Machine-learning estimates, not calculations

## YH₂ (111)/BaSiO₃ (001) interface
ML-predicted r²SCAN+rVV10 results
remark: this method failed a lab check: work of separation
work of separation (WoS): 0.54 J/m²

## P63/mmc Re(10-10) on C2/m TiO(001)
ML-predicted r²SCAN+rVV10 results
work of separation (WoS): 3.59 J/m²

## F-43m TaRuSb(110) on Fm-3m NaBr(110)
ML-predicted r²SCAN+rVV10 results
work of separation (WoS): 0.84 J/m²

## NbGe₂ (101̄0)/hexagonal Co (101̄0) interface
ML-predicted r²SCAN+rVV10 results
work of separation (WoS): 3.33 J/m²

## Ta₃B₂ (100)/Nb₃Se₄ (101̄0) interface
ML-predicted r²SCAN+rVV10 results
work of separation (WoS): 2.06 J/m²

## CoAl (110) on ZnWO₄ (010)
ML-predicted r²SCAN+rVV10 results
remark: this method failed a lab check: a work of adhesion's change between two substrates
interfacial cleavage energy: 1.25 J/m²

## Au (001) on BaO (110)
ML-predicted r²SCAN+rVV10 results
remark: this method failed a lab check: a work of adhesion's change between two substrates
interfacial cleavage energy: 1.04 J/m²

## Zr₃O (0001)/SiO₂ (101) [I4̄2d] interface
ML-predicted r²SCAN+rVV10 results
remark: this method failed a lab check: work of separation
work of separation (WoS): 3.1 J/m²

## TaAs (101)/KTbS₂ (0001) interface
ML-predicted r²SCAN+rVV10 results
remark: this method failed a lab check: work of separation
work of separation (WoS): 0.35 J/m²

## P-3m1 CaMg2Bi2(0001) on P4/nmm AgLaOS(102)
ML-predicted r²SCAN+rVV10 results
work of separation (WoS): 1.05 J/m²

## Immm CsS(011) on P-4m2 AlGaAs2(112) [zincblende (110)]
ML-predicted r²SCAN+rVV10 results
work of separation (WoS): 0.4 J/m²

## I4/mmm OsAl2(001) on I-42d SiO2(110)
ML-predicted r²SCAN+rVV10 results
work of separation (WoS): 2.04 J/m²

## Ta (110)/Bi₂O₂Te (101) interface
ML-predicted r²SCAN+rVV10 results
remark: this method failed a lab check: work of separation
work of separation (WoS): 3.43 J/m²

## TbHg (100)/PrHg (100) interface
ML-predicted r²SCAN+rVV10 results
work of separation (WoS): 2.89 J/m²

## Fm-3m Al(111) on Fm-3m Ac(110)
ML-predicted r²SCAN+rVV10 results
work of separation (WoS): 1.67 J/m²

## Mg (0001) on ScB₂ (101̄1)
ML-predicted r²SCAN+rVV10 results
remark: this method has passed no lab check, and failed one on pairs that react
interfacial cleavage energy: 1.77 J/m²